Predictions of a model fitted to DFT for known or invented materials (not simulated directly).

Ba₂Ge₃O₈ in Pnma, T = 300 K
functional: ML-r2SCAN meta-GGA
κ_lat without phonon-isotope scattering: 1.66 W/(m K)

hafnium titanate in I4₁/a
functional: ML-r2SCAN meta-GGA
average LTC at 300 K excluding isotope scattering, from r2SCAN Boltzmann transport calculations: 5.1 W/(m K)

Tl3AsS3 in R-3, at 300 K
functional: ML-r2SCAN+rVV10
κ_lat without phonon-isotope scattering: 0.38 W/(m K)

VCu₃Si₈P₁₂ in P1, temperature: 300
functional: ML-r2SCAN meta-GGA
average LTC at 300 K excluding isotope scattering, from r2SCAN Boltzmann transport calculations: 9.9 W/(m K)

Ac2AgSbSe5 in Pnma, at 300 K
functional: ML-r2SCAN+rVV10
κ_lat without phonon-isotope scattering: 0.67 W/(m K)

Sr16ZrGe15O48 in Fm-3m, at 300 K
functional: ML-r2SCAN meta-GGA
κ_lat without phonon-isotope scattering: 6.7 W/(m K)

KAlO2 in R-3m, temperature: 300
functional: ML-r2SCAN meta-GGA
average LTC at 300 K excluding isotope scattering, from r2SCAN Boltzmann transport calculations: 17.9 W/(m K)

Cs₃Na₃Ti₃PbO₁₁ in C2, T = 300 K
functional: ML-r2SCAN meta-GGA
κ_lat without phonon-isotope scattering: 1.19 W/(m K)

Y₆NiGe₂Te₁₄ in P3, T = 300 K
functional: ML-r2SCAN meta-GGA
κ_lat without phonon-isotope scattering: 0.69 W/(m K)

Sr₄SbPO in Cc, T = 300 K
functional: ML-r2SCAN+rVV10
κ_lat without phonon-isotope scattering: 1.39 W/(m K)

yttrium lithium fluoride YLiF₆ in P1̄, T = 300 K
functional: ML-r2SCAN meta-GGA
κ_lat without phonon-isotope scattering: 1.73 W/(m K)

cadmium gallium sulfide in I4̄
functional: ML-r2SCAN meta-GGA
average LTC at 300 K excluding isotope scattering, from r2SCAN Boltzmann transport calculations: 7.5 W/(m K)

strontium bismuth oxide Sr₂Bi₂O₅ in Pna2₁, T = 300 K
functional: ML-r2SCAN meta-GGA
κ_lat without phonon-isotope scattering: 1.73 W/(m K)

FeSb3O6 in R3c
functional: ML-r2SCAN meta-GGA
average LTC at 300 K excluding isotope scattering, from r2SCAN Boltzmann transport calculations: 1.95 W/(m K)

Rb₂ZnV₂O₄(NbO₄)₂ in P2₁/c, T = 300 K
functional: ML-r2SCAN meta-GGA
κ_lat without phonon-isotope scattering: 1.02 W/(m K)

strontium cerium manganese oxide Sr₂CeMnO₆ in P2₁/c, T = 300 K
functional: ML-r2SCAN+U
κ_lat without phonon-isotope scattering: 3.16 W/(m K)

olivine Mn₂GeS₄, T = 300 K
functional: ML-r2SCAN+rVV10
κ_lat without phonon-isotope scattering: 2.56 W/(m K)

TiSnSeO₇ in C2/c
functional: ML-r2SCAN+rVV10
average LTC at 300 K excluding isotope scattering, from r2SCAN Boltzmann transport calculations: 7.2 W/(m K)

Na₃HoSi₂O₇ in P6₃/m, T = 300 K
functional: ML-r2SCAN meta-GGA
κ_lat without phonon-isotope scattering: 1.47 W/(m K)

magnesium manganese zinc sulfide Mg₉Mn₆ZnS₁₆ in P1̄
functional: ML-r2SCAN+rVV10
average LTC at 300 K excluding isotope scattering, from r2SCAN Boltzmann transport calculations: 3.8 W/(m K)

SrTaVGe₄O₁₃ in P2₁/c, T = 300 K
functional: ML-r2SCAN meta-GGA
κ_lat without phonon-isotope scattering: 2.31 W/(m K)

copper zinc indium sulfide Cu₂ZnIn₂S₅ in C222₁, temperature: 300
functional: ML-r2SCAN meta-GGA
average LTC at 300 K excluding isotope scattering, from r2SCAN Boltzmann transport calculations: 8.4 W/(m K)

Al₂GeTe in I4̄2d
functional: ML-r2SCAN meta-GGA
average LTC at 300 K excluding isotope scattering, from r2SCAN Boltzmann transport calculations: 24.0 W/(m K)

InSiSe₃ in R3̄, T = 300 K
functional: ML-r2SCAN meta-GGA
κ_lat without phonon-isotope scattering: 3.3 W/(m K)

Ba₂Mg(BO₃)₂ in C2/m, T = 300 K
functional: ML-r2SCAN+U
κ_lat without phonon-isotope scattering: 3.7 W/(m K)

Cs₆V₃Si₂Ag₃S₁₇ in Fddd, T = 300 K
functional: ML-r2SCAN+rVV10
κ_lat without phonon-isotope scattering: 0.45 W/(m K)

YFO in Pnma, temperature: 300
functional: ML-r2SCAN meta-GGA
average LTC at 300 K excluding isotope scattering, from r2SCAN Boltzmann transport calculations: 5.8 W/(m K)

lithium metagermanate in C2/m
functional: ML-r2SCAN meta-GGA
average LTC at 300 K excluding isotope scattering, from r2SCAN Boltzmann transport calculations: 8.0 W/(m K)

Nd4N2O3 in C2/c, at 300 K
functional: ML-r2SCAN meta-GGA
κ_lat without phonon-isotope scattering: 4.7 W/(m K)

KP5S8 in Cm, at 300 K
functional: ML-r2SCAN meta-GGA
κ_lat without phonon-isotope scattering: 0.62 W/(m K)

RbEuAsS3 in P21/c, at 300 K
functional: ML-r2SCAN+rVV10
κ_lat without phonon-isotope scattering: 0.61 W/(m K)

K2RbGaP2 in Ibam, at 300 K
functional: ML-r2SCAN+rVV10
κ_lat without phonon-isotope scattering: 1.39 W/(m K)